All values below are estimates from a machine-learned model of what the named method would give, not calculations or measurements. Some random noise has been added.

The pair binding strength (energy by which the neutral pair lies below its separate neutral constituents) that estimated HSE06 assigns to a single Co adatom immediately neighbouring Cl substituting for Se in monolayer WSe2 is 1.6 eV.
For the V_O defect in the first coordination shell of the In_Hf substitutional defect in monoclinic HfO2 (remark: all defects neutral), the estimated HSE06 binding energy is 3.9 eV.
Next is monolayer WS2 containing a single Mn adatom and H substituting for S as nearest neighbours, where estimated HSE06 puts the binding energy (cost of moving the two defects far apart, all species neutral) at 2.51 eV.
For Sc at an interstitial site adjacent to P occupying one N site in β-Si3N4, the estimated HSE06 neutral binding energy (referenced to the two isolated neutral defects, positive if pairing is favoured) is 1.25 eV.
The estimated HSE06 data give the binding energy (separated minus paired, all defects neutral) for Cr occupying one Ga site and an interstitial Sc atom in adjacent positions in the zinc-blende GaAs lattice as about 1.3 eV.
System: Ta occupying one Al site as a nearest neighbour of an interstitial Fe atom in Al2O3 (R-3c); functional: estimated HSE06; binding energy (energy released when two neutral defects form a neutral pair): 0.1 eV.
Estimated binding energy for Zn at an interstitial site directly beside the Sb_O substitutional defect in MgO (remark: all defects neutral) (estimated HSE06): 6.36 eV.
The estimated HSE06 number for the binding energy (drop in energy from two distant neutral defects to one neutral pair) of one Hf atom in place of a host Ga atom and substitutional Bi on the In site side by side in InGaZnO4 (P2/m) is 0.85 eV.
Evaluating the complex binding energy (sum of the two neutral formation energies minus that of the neutral pair) for a vacancy left by a missing Si atom and Be occupying one Zr site on neighbouring sites in zircon, ZrSiO4 with estimated HSE06 gives 3.7 eV.
Estimated HSE06 binding energy (cost of moving the two defects far apart, all species neutral) for the centre in ZnSe (F-43m) resulting from the capture of one Ru atom in an interstitial position by an empty Zn lattice site: 3.9 eV.
The estimated HSE06 defect binding energy (pair and separate parts all uncharged, positive means bound) for a single As atom replacing Se and S at a site normally held by Se in adjacent positions in the monolayer MoSe2 lattice is about 0.6 eV.
The estimated HSE06 result for the defect-pair binding energy of the nearest-neighbour configuration of Nb occupying one W site and the Ag interstitial in bulk 2H-WSe2 (remark: all defects neutral) is 1.6 eV.
Based on estimated HSE06, the pair stabilization energy (energy saved by combining two neutral defects into a neutral complex) for Sn at a site normally held by Ga directly beside a single Ba atom replacing Ga in zinc-blende GaSb is estimated at 1.19 eV.
